Estimates for ideal, clean interfaces

With ML-predicted r2SCAN+rVV10, we obtain for a MgSiN2(010) [Pna21]/YTaO4(001) [P2/c] junction a work of separation W_sep of 2.84 J/m2.
With ML-predicted r2SCAN+rVV10, we obtain for a TaN(100) [Fm-3m]/SrP(10-10) [P-62m] junction (remark: this method failed a lab check: work of separation) a work of separation W_sep of 1.58 J/m2.
With ML-predicted r2SCAN+rVV10, we obtain for a RbF(100) [Fm-3m]/InGaO3(0001) [P63/mmc] junction a work of separation W_sep of 0.48 J/m2.
Calculations on a LaS(100) [Fm-3m]/CoSn2(101) [I4/mcm] junction with ML-predicted r2SCAN+rVV10 yield a work of separation W_sep of 1.38 J/m2.
With ML-predicted r2SCAN+rVV10, we obtain for P63/mmc Os(10-11) on C2/m Hf2Te(100) a work of separation W_sep of 3.72 J/m2.
With ML-predicted r2SCAN+rVV10, we obtain for a film of Ir(111) on Li3PO4(110) (remark: this method failed a lab check: a work of adhesion's change between two substrates) a work of separation W_sep of 0.71 J/m2.
Calculations on a Na2Se(110) [Fm-3m]/CaTiO3(001) [Pnma] junction with ML-predicted r2SCAN+rVV10 yield a work of separation W_sep of 0.56 J/m2.
Calculations on P4/mmm CuAu(001) on R-3m NaInSe2(01-12) with ML-predicted r2SCAN+rVV10 (remark: this method failed a lab check: work of separation) yield a work of separation W_sep of 1.24 J/m2.
Calculations on a ThTe(110) [Pm-3m]/Bi2In4S9(001) [P21/m] junction with ML-predicted r2SCAN+rVV10 (remark: this method failed a lab check: work of separation) yield a work of separation W_sep of 1.81 J/m2.
With ML-predicted r2SCAN+rVV10, we obtain for P4/mmm FePt(101) on F-43m AgI(111)B (remark: this method failed a lab check: work of separation) a work of separation W_sep of 1.2 J/m2.
Calculations on a TiAl3(101) [I4/mmm]/Mn5Ge3(10-10) [P63/mcm] junction with ML-predicted r2SCAN+rVV10 yield a work of separation W_sep of 2.86 J/m2.
Calculations on a film of Pb(111) on O-ended PtCoO2(01−11) with ML-predicted r2SCAN+rVV10 (remark: this method has passed no lab check, and failed one on pairs that react) yield a work of separation W_sep of 1.65 J/m2.
With ML-predicted r2SCAN+rVV10, we obtain for a HoMg(100) [Pm-3m]/V8N(110) [P42/mnm] junction a work of separation W_sep of 3.23 J/m2.
With ML-predicted r2SCAN+rVV10, we obtain for an YbPd(111) [Pm-3m]/MnPt(101) [P4/mmm] junction a work of separation W_sep of 2.79 J/m2.
Calculations on P-3m1 ZrTe2(0001) on Cmcm La3TaO7(110) with ML-predicted r2SCAN+rVV10 (remark: this method failed a lab check: work of separation) yield a work of separation W_sep of 0.56 J/m2.
With ML-predicted r2SCAN+rVV10, we obtain for a HfTe3(001) [P21/m]/V(110) [Im-3m] junction a work of separation W_sep of 2.32 J/m2.
Calculations on Fm-3m LiBr(100) on F-43m GaSb(100) with ML-predicted r2SCAN+rVV10 yield a work of separation W_sep of 0.24 J/m2.
With ML-predicted r2SCAN+rVV10, we obtain for a Zn(0001) [P63/mmc]/Pd7Se2(001) [P21/c] junction a work of separation W_sep of 2.45 J/m2.
With ML-predicted r2SCAN+rVV10, we obtain for a TbZn(100) [Pm-3m]/Nb5Si3(100) [I4/mcm] junction a work of separation W_sep of 3.39 J/m2.
Calculations on a MoO2(001) [P42/mnm]/LaBO3(101) [Pnma] junction with ML-predicted r2SCAN+rVV10 (remark: this method failed a lab check: work of separation) yield a work of separation W_sep of 1.53 J/m2.
Calculations on a Cu2CdSiTe4(001) [I-42m]/SiC(100) [F-43m] junction with ML-predicted r2SCAN+rVV10 yield a work of separation W_sep of 2.22 J/m2.
With ML-predicted r2SCAN+rVV10, we obtain for I41/amd Sn(101) on Pm-3m LaSn3(100) a work of separation W_sep of 1.34 J/m2.
Calculations on an Ir2Si(001) [Pnma]/B6As(01-12) [R-3m] junction with ML-predicted r2SCAN+rVV10 (remark: this method failed a lab check: work of separation) yield a work of separation W_sep of 3.05 J/m2.
Calculations on Fm-3m Co2FeGa(100) on P-4m2 Ga2AsP(100) [zincblende (110)] with ML-predicted r2SCAN+rVV10 (remark: this method failed a lab check: work of separation) yield a work of separation W_sep of 2.58 J/m2.
Calculations on a V2AlC(0001) [P63/mmc]/TaN(11-20) [P-6m2] junction with ML-predicted r2SCAN+rVV10 yield a work of separation W_sep of 4.88 J/m2.
With ML-predicted r2SCAN+rVV10, we obtain for a Ni(100) [Fm-3m]/KF(100) [Fm-3m] junction (remark: this method failed a lab check: work of separation) a work of separation W_sep of 0.37 J/m2.
Calculations on a RuAl(100) [Pm-3m]/InSb(100) [F-43m] junction with ML-predicted r2SCAN+rVV10 (remark: this method failed a lab check: work of separation) yield a work of separation W_sep of 3.83 J/m2.
With ML-predicted r2SCAN+rVV10, we obtain for a Zr2Ni(101) [I4/mcm]/TaRuSb(110) [F-43m] junction (remark: this method failed a lab check: work of separation) a work of separation W_sep of 3.54 J/m2.
Calculations on a LaMg3(110) [Fm-3m]/Li(100) [Im-3m] junction with ML-predicted r2SCAN+rVV10 yield a work of separation W_sep of 1.17 J/m2.
With ML-predicted r2SCAN+rVV10, we obtain for an AuZn(110) [Pm-3m]/ThGe(100) [Fm-3m] junction a work of separation W_sep of 1.91 J/m2.
With ML-predicted r2SCAN+rVV10, we obtain for a TaB2(0001) [P6/mmm]/Al2O3(11-23) [R-3c] junction (remark: this method failed a lab check: work of separation) a work of separation W_sep of 2.26 J/m2.
With ML-predicted r2SCAN+rVV10, we obtain for a MgBe2N2(0001) [P-3m1]/AlSb(111)B [F-43m] junction a work of separation W_sep of 0.69 J/m2.